Estimates, from a fitted model

Columns: ML-estimated energy gap [electron volts]; ML-estimated melting temperature [K]; ML-estimated formation enthalpy [eV/atom]
Rb2CaV4O12 = 2.87 1200 -2.55
NaK(InSe4)2 = 2.00 800 -0.65
Ba1.75Sr0.25CoReO6 = 0.78 1600 -2.39
GeAg2HgTe4 = 0.39 850 -0.11
Mn6O32Pb2Sr7 = 1.65 1200 -1.92
Y3SbI12 = 2.37 840 -1.19
Y3ScO6 = 5.75 2600 -3.96
Ca4P2S = 1.92 1800 -1.61
Sm2Tm3TaCl2O9 = 4.22 2100 -3.58
CsRbVBF10 = 4.08 520 -3.02
Ge0.99Pb0.01O2 = 4.47 1400 -1.93
Cu2GaAlSe4 = 2.10 1400 -0.68
SbHfRh0.5Co0.5 = 1.04 1900 -0.86
AgH4Pd2O2N3 = 2.15 640 -0.14
LiTbCl4O12 = 6.99 550 -0.73
NaCu3CoO4 = 1.38 1200 -1.03